According to ML-r2SCAN shifted to the HSE06 gap with spin–orbit coupling, orthorhombic SrICl (Pnma) has an α_direct at λ = 589 nm of 0.0 per μm.

At the ML-r2SCAN shifted to the HSE06 gap level, monoclinic ordered Sc2Te0.5S2.5 (Pm) shows an α_direct at λ = 589 nm of 4.2 per μm.

At the ML-r2SCAN+rVV10 shifted to the HSE06 gap level, Cs3K9Y4Cl24 (C2/c) shows an α_direct at λ = 589 nm of 0.0 per μm.

According to ML-r2SCAN shifted to the HSE06 gap, hexagonal Pr3NbO4Br6 (P6_3/m) has an α_direct at λ = 589 nm of 0.0 per μm.

According to ML-r2SCAN shifted to the HSE06 gap, rhombohedral GaBiO3 (R3c) has an α_direct at λ = 589 nm of 0.0 per μm.

According to ML-r2SCAN+rVV10 shifted to the HSE06 gap, tetragonal TlBiOSe (P4/nmm) has an α_direct at λ = 589 nm of 10.9 per μm.

According to ML-r2SCAN+U shifted to the HSE06 gap, cubic Fr2NaYCl6 (Fm-3m) has an α_direct at λ = 589 nm of 0.0 per μm.

According to ML-r2SCAN+rVV10 shifted to the HSE06 gap, trigonal C4H8F4MoN2O4Ni (P3_121) has an α_direct at λ = 589 nm of 0.0 per μm.

According to ML-r2SCAN shifted to the HSE06 gap, orthorhombic BaCoO2Br (Cmcm) has an α_direct at λ = 589 nm of 0.0 per μm.

At the ML-r2SCAN shifted to the HSE06 gap level, ZrEuTcI6 (F-43m) shows an α_direct at λ = 589 nm of 5.4 per μm.

At the ML-r2SCAN shifted to the HSE06 gap with spin–orbit coupling level, rhombohedral Na2PbCuF6 (R3) shows an α_direct at λ = 589 nm of 0.0 per μm.

At the ML-r2SCAN shifted to the HSE06 gap level, monoclinic Ce2SbS5Br (P2_1/c) shows an α_direct at λ = 589 nm of 0.0 per μm.

At the ML-r2SCAN+rVV10 shifted to the HSE06 gap level, Mo2AsSe10 (P21212) shows an α_direct at λ = 589 nm of 8.6 per μm.

According to ML-r2SCAN+rVV10 shifted to the HSE06 gap, rhombohedral KGdHfCu2I3Cl8 (R-3m) has an α_direct at λ = 589 nm of 0.1 per μm.

According to ML-r2SCAN shifted to the HSE06 gap, trigonal Na9Re3Bi2O2F23 (P-3m1) has an α_direct at λ = 589 nm of 0.0 per μm.

At the ML-r2SCAN+rVV10 shifted to the HSE06 gap level, monoclinic ordered Mg0.5Zn0.5S (P2_1/c) shows an α_direct at λ = 589 nm of 0.0 per μm.